Estimates, from a fitted model

Each compound, then its ML-estimated highest phonon frequency [wavenumbers]
CoLa<sub>2</sub>S<sub>4</sub> = 355
Rh<sub>8</sub>Rb = 266
HHfO<sub>3</sub>P = 2049
AuCsC<sub>2</sub>N<sub>2</sub> = 2262
Ca4CrCdO8 = 753
NbGdEu<sub>2</sub>O<sub>6</sub> = 713
Sr<sub>11</sub>Ge<sub>2</sub>N<sub>10</sub> = 688
Ga<sub>0.97</sub>Cu<sub>0.03</sub>Br<sub>3</sub> = 303
YSmS<sub>3</sub> = 336
TaZn2HO5 = 1930
BaCo<sub>0.6</sub>Cu<sub>0.4</sub>B<sub>2</sub>O<sub>5</sub> = 1464
LaSi<sub>2</sub>O<sub>2</sub> = 675
Pt0.9Co0.1 = 195
Pr<sub>0.3</sub>Nd<sub>0.7</sub>NO<sub>4</sub> = 1334
K5TeF3 = 260
MnSi<sub>3</sub>Ge<sub>2</sub>Ti<sub>4</sub> = 445